Surrogate-model predictions

monoclinic ZrO2, 1NN complex of an extra Mn atom between lattice sites with a vacancy left by a missing Zr atom
functional: ML-estimated HSE06
pair binding energy (v_Zr(-4) + Mn_i(+3) → v_Zr–Mn_i(-1)): 5.2 eV

anatase TiO2, lithium substituting for titanium beside lithium on the titanium site
functional: ML-estimated HSE06
defect-pair binding energy for Li_Ti(-3) + Li_Ti(-3) → Li_Ti–Li_Ti(-6): -0.81 eV

corundum (Al2O3), zirconium at an aluminum site paired with interstitial lithium
functional: ML-estimated HSE06
reaction energy gain for Zr_Al(0) + Li_i(+1) → Zr_Al–Li_i(+1): 0.27 eV

polar orthorhombic HfO2 (space group Pca21), substitutional P on the Hf site and Lu on the Hf sublattice on neighbouring sites
functional: estimated HSE06
binding energy of the complex formed via Lu_Hf(-1) + P_Hf(-1) → Lu_Hf–P_Hf(-2): 0.07 eV